AgPd(BF4)F2 (space group #1)
functional: ML-hybrid DFT (HSE06)
ε_∞: 2.50

Mn3Fe4Mo6O24 (space group #2)
functional: ML-HSE06, on the structure from r2SCAN+U+rVV10
ε_∞: 5.18

CsSF5 (space group Pnma)
functional: ML-DFT (r2SCAN)
electronic contribution to the dielectric constant from r2SCAN: 2.12

Li2Sr2Mg2SiTeS2 (space group #164)
functional: ML-DFT (r2SCAN)
electronic contribution to the dielectric constant from r2SCAN: 6.56

ZrHf2O6 (space group #1)
functional: ML-DFT (r2SCAN)
electronic contribution to the dielectric constant from r2SCAN: 4.75

Cu6Ge5O14 (space group #12)
functional: ML-PBEsol+U
ε_∞: 5.47

K2Ca(SO4)2·H2O (space group #11)
functional: ML-DFT (r2SCAN)
electronic contribution to the dielectric constant from r2SCAN: 2.32

SrSnS3 (space group #62)
functional: ML-DFT (r2SCAN)
electronic contribution to the dielectric constant from r2SCAN: 7.10

Ba4Ti3Nb2O15 (space group #43)
functional: ML-hybrid DFT (HSE06)
ε_∞: 4.85

CrHf7O16 (space group #65)
functional: ML-r2SCANh
ε_∞: 4.66

NaBa3SiS3 (space group #50)
functional: ML-DFT (r2SCAN)
ε_∞: 5.31

Ta4Mn12Sb2O27 (space group Cm)
functional: ML-r2SCAN+U and HSE06
ε_∞: 4.13

ZnSi2O5 (space group #20)
functional: ML-DFT (r2SCAN)
ε_∞: 2.41

Mg2Ag6Se4S (space group #14)
functional: ML-hybrid DFT (HSE06)
ε_∞: 7.80

LaYSiS5 (space group #15)
functional: ML-DFT (r2SCAN)
electronic contribution to the dielectric constant from r2SCAN: 5.68

ScInBi2O6 (space group R3)
functional: ML-DFT (r2SCAN)
electronic contribution to the dielectric constant from r2SCAN: 5.44

CsGeTe2Se (space group I212121)
functional: ML-hybrid DFT (HSE06)
ε_∞: 5.77

CdAl2S4 (space group #166)
functional: ML-hybrid DFT (HSE06)
ε_∞: 4.88

Ba2MgH6 (space group #166)
functional: ML-hybrid DFT (HSE06)
ε_∞: 4.14

NiGa2Se4 (space group P1)
functional: ML-DFT (r2SCAN)
electronic contribution to the dielectric constant from r2SCAN: 8.4

Cu2CdSnSeS3 (space group #8)
functional: ML-r2SCANh
ε_∞: 8.5

AgTiVO5 (space group Cc)
functional: ML-r2SCAN and HSE06
ε_∞: 5.00

ordered Mg0.5Zn0.5SnSb1.5P0.5 (space group #156)
functional: ML-r2SCANh
ε_∞: 12.9

Ca5Y2BeHg2O13 (space group #12)
functional: ML-r2SCAN and HSE06
ε_∞: 3.99

SnSi2N2 (space group #36)
functional: ML-hybrid DFT (HSE06)
ε_∞: 6.76

Sr2Mg3Ni3C8O24 (space group #155)
functional: ML-hybrid DFT (HSE06)
ε_∞: 2.76

Li2(OH)Cl (space group #62)
functional: ML-DFT (r2SCAN)
ε_∞: 2.18

Cs2NaInP2 (space group #72)
functional: ML-DFT (r2SCAN)
electronic contribution to the dielectric constant from r2SCAN: 6.10

Ca4As2O (space group I4/mmm)
functional: ML-hybrid DFT (HSE06)
ε_∞: 6.74

Bi4Sn3O12 (space group #220)
functional: ML-hybrid DFT (HSE06)
ε_∞: 4.11

Ra4Y2ZnF16 (space group #99)
functional: ML-DFT (r2SCAN)
ε_∞: 2.38

AgF (space group #225)
functional: ML-hybrid DFT (HSE06)
ε_∞: 3.43